Learned estimates of DFT results for real and hypothetical materials:

Crystal, Space group, Theory, Remark, Result
InGaZnO4(11-20) (R3m) covered by TaAs2(20-1) (C2/m), -, ML-r2SCAN+rVV10, -, interfacial dipole 0.82 eV
H-terminated diamond(001)–RhAs interface, -, ML-r2SCAN with HSE06 band edges, this method failed a lab check, p-type SBH 0.30 eV
H2 K1 O3 P1 Se1, Cm, ML-r2SCAN shifted to the HSE06 gap, -, V-number 35.9
ordered LaCoGe0.5Si0.5, P4mm, ML-r²SCAN, -, elastic stiffness C13 40 GPa